| compound | space group | theory | CIELAB lightness L* |
|---|---|---|---|
| Sr$_{4}$RuGe$_{8}$ | #8 | ML-r2SCAN | 73.9 |